Estimates, from a fitted model

Columns: ML-estimated lattice parameter a [angstroms]; ML-estimated hardness [GPa]
Sr2GdFePO3 (P4/nmm): 4.012 6.0
Cs₄Li₂Ti₀.₉₂Mn₀.₀₈Ge₄O₁₃ (P4nc): 10.47 4.62
WBi (Fm3̄m): 5.590 2.86
InBa₂LiTe₄ (I4̄2m): 8.23 1.57
CaGa3Au (I4/mmm): 4.361 3.41
SbW₂C (P6₃/mmc): 3.293 7.1
CuGa₀.₉Al₀.₁S₂ (I4̄2d): 5.330 4.42
NiSrSi₄O₁₀ (P4/ncc): 7.90 7.8
Ag2SbHO4 (P3112): 5.669 2.90
Pb₂SnS₃ (Fm3̄m): 5.594 0.72
SnAl₂As₂O₆F₂ (I4₁/amd): 8.98 5.5
Ba5Sb3H (P63/mcm): 7.70 1.80
Sn₅Al₆Er (R3̄m): 5.374 2.65
Li0.1K0.9Rb2BiF6 (Fm-3m): 9.54 1.27
Zr₂HP₃O₁₂ (R3̄c): 9.10 7.4
Ag4Ba (P63/mmc): 5.718 1.75
Li2HgGeTe4 (I-42m): 6.48 1.35
NiHfH₂ (I4mm): 3.517 7.2
Mg0.84SrGa1.16 (P4/nmm): 5.455 2.49
HgAgGaGeTe₄ (I4̄): 6.47 1.69
Fe₄Al₁₂Mg₅Er₅Ge₆ (P4/mmm): 7.43 5.7
Ce4SnPd (F-43m): 10.71 2.29
La₃Sb₅O₁₂ (I4̄3m): 10.89 4.22
Y₂GdClO₄ (P4/mmm): 4.465 4.85
lithium metathioborate (LiBS₂) (R3c): 8.61 2.55
FeNbC (P4/nmm): 3.518 13.2
PtMg₂S₆ (Fm3̄m): 7.07 4.39
Cu₂Tl₂O₇ (Fd3̄m): 9.75 5.8
La₄Te₃NCl₃ (P6₃mc): 9.86 2.57
N₃As₂O₉ (P4bm): 7.71 1.53
LaSm3As2H6O14 (R-3m): 8.02 4.54
Mn2.95Ga0.6Si0.4 (P63/mmc): 5.705 7.6